* stack with a mixed oxide of lutetium (50%) and phosphorus (50%) between amorphous SiO2 and amorphous HfO2: ML-r²SCAN (remark: a learned potential made the glass; this method failed a lab check; the HfO2 is largely crystalline) ΔVth -0.267 V
* stack with a mixed oxide of terbium (75%) and barium (25%) between amorphous SiO2 and amorphous HfO2: ML-r²SCAN (remark: a learned potential made the glass; this method failed a lab check; the HfO2 is largely crystalline) ΔVth -0.723 V
* stack with a mixed oxide of aluminum (75%) and lead (25%) between amorphous SiO2 and amorphous HfO2: ML-r²SCAN (remark: a learned potential made the glass; this method failed a lab check; the HfO2 is largely crystalline) ΔVth -0.209 V
* stack with a mixed oxide of silver (50%) and thallium (50%) between amorphous SiO2 and amorphous HfO2: ML-r²SCAN (remark: a learned potential made the glass; this method failed a lab check; the HfO2 is largely crystalline) ΔVth -1.009 V